{"compound": "amorphous SiO2-Y2O3 (molar ratio 90.7:9.3)", "method": "ML-r²SCAN+rVV10", "remark": "a learned potential made the glass", "ρ [g/cm³]": 2.74}
{"compound": "amorphous Te44Se38Zn9S9", "method": "ML-r²SCAN+rVV10", "remark": "a learned potential made the glass", "ρ [g/cm³]": 4.98}